# Properties predicted by machine learning (not first-principles results)

ML-DFT-r2SCAN run on monoclinic ordered Sc0.75Ga0.25N (P2/m, no. 10) finished: estimated electronic band gap = 0.7 eV
ML-BEEF-vdW, on RPBE's structures run on YGa2 (I41/amd), (105) surface finished: O adsorption energy (BEEF-vdW) = -1.7 eV
ML-r²SCAN+rVV10 with HSE06 band edges run on Pb(111) in contact with MoO3(100) (molybdite structure) finished: n-SBH = 0.4 eV
ML-r²SCAN+rVV10 run on MoTe2 monolayer on a Ni(100) electrode finished: unrelaxed W_sep = 1.5 J/m^2
ML-DFT-r2SCAN run on monoclinic HfSc2AlGaAu5 (C2/m, no. 12) finished: modulus of elasticity in shear = 36 GPa
ML-DFT-r2SCAN run on cubic Zr7Ir (Fm-3m, no. 225), neutral zirconium monovacancy (VZr), Zr-rich finished: defect formation enthalpy ΔHf = 1.5 eV
ML-r²SCAN and HSE06 run on monoclinic Na2MgHfO4 (P2/m, no. 10) finished: high-frequency relative permittivity = 3.2
ML-r²SCAN+rVV10 run on a-GeO2-ZnO-WO3-In2O3 (27.8 mol% ZnO, 26.7 mol% WO3 and 7 mol% In2O3, balance GeO2) (remark: a learned potential made the glass) finished: mass density = 5.4 g/cc
ML-r²SCAN+rVV10 with HSE06 band edges run on rutile IrO2(110)/cubic ZnGa2O4(100) interface (remark: this method failed a lab check) finished: n-SBH = 1.6 eV
ML-r²SCAN+rVV10 with HSE06 band edges run on MoSe2 monolayer on a Pb(110) electrode (remark: this method failed a lab check) finished: n-SBH = 0.5 eV
ML-DFT-r2SCAN run on rhombohedral Mn2SiW4 (R-3m, no. 166) finished: ħω_p = 3.3 eV
ML-DFT-r2SCAN run on TaC on Ga2AsSb(001) finished: specific interface energy γi = 1.4 J/m^2
ML-HSE06 with spin-orbit coupling where it matters, averaged at 300 K, over all directions run on hexagonal YGaSe3 (P61, no. 169) finished: direction-averaged hole mass from HSE06 = 1.2 mₑ
ML-r²SCAN+U run on tetragonal CeCGeO (P4/nmm, no. 129) (remark: without LO-TO splitting) finished: ω_max(Γ) = 848 1/cm
ML-DFT-r2SCAN run on a-SiO2-MgO-Al2O3-Y2O3 (43.7 mol% MgO, 7.7 mol% Al2O3 and 1.6 mol% Y2O3, balance SiO2) (remark: a learned potential made the glass) finished: formation energy = -3.0 eV/atom
ML-HSE06 + spin-orbit coupling run on Al0.375Ga0.625As0.375P0.625–In0.625Al0.375As0.4375P0.5625 heterointerface on a (110) InP substrate (remark: this method failed a lab check) finished: electron barrier from Al0.375Ga0.625As0.375P0.625 into In0.625Al0.375As0.4375P0.5625 = 0.1 eV